Compound	Space group	System	Functional	Remark	Result
GeNi2PSc	Immm	-	ML-DFT-r2SCAN	-	elastic modulus (E) 174 GPa
AsKLi2Se4	I-42m	-	ML-DFT-HSE06	-	predicted Eg (with SOC) 1.73 eV
AlBeCaN4P	P31	P vacancy, at the allowed chemical potentials that minimize its formation energy	ML-r2SCAN with HSE06 band edges	further charges may be stable	ΔEf(q = +2) with the Fermi energy at the VBM 3.69 eV
BrCl5O3Pd6	I-4m2	-	ML-DFT-r2SCAN	-	atomic volume 20.2 Å3/atom
MnNi2S2Se	P21/c	-	ML-DFT-r2SCAN	-	root-mean-square Fermi velocity 2.18 ×10⁵ m/s
Cd4Sb2Te	I-42d	-	ML-r2SCAN+rVV10	-	pressure coefficient of the band gap dE_g/dP 70 meV/GPa
bixbyite gallia	-	O interstitial, at the allowed chemical potentials that minimize its formation energy	ML-r2SCAN with HSE06 band edges	further charges may be stable	ΔEf(q = -1) with the Fermi energy at the VBM 7.18 eV
Al4Mn9Ti5Zn4	Pmmn	-	ML-DFT-r2SCAN	-	650 nm reflectance 55.5 %
CrSb2Ti6	P-62m	-	ML-DFT-r2SCAN	-	elastic modulus (E) 144 GPa
BiGe2S3U6	C2/m	-	ML-DFT-r2SCAN	-	450 nm reflectance 39.3 %
In8Ir4Sr	I4/mmm	-	ML-DFT-r2SCAN	-	atomic volume 20.5 Å3/atom
InAs0.4375P0.5625/In0.0625Al0.9375As0.5625Sb0.4375 on GaAs(110)	-	-	ML-HSE06 + SOC	-	predicted band gap Eg of the first layer 0.82 eV
Be2CuHgO4	R3	-	ML-DFT-r2SCAN	-	vibrational Helmholtz free energy at 298 K 54 meV/atom
Li2S4SbY	Imma	-	ML-r2SCAN shifted to the HSE06 gap	-	optical anisotropy Δn in the long-wavelength limit 0.093
Al4RhZn3Zr2	P-4m2	-	ML-DFT-r2SCAN	-	Poisson ratio (ν) 0.293
cubic TiC (100)/cubic RuS2 (100)	-	-	ML-r2SCAN+rVV10	-	interface dipole barrier 0.06 eV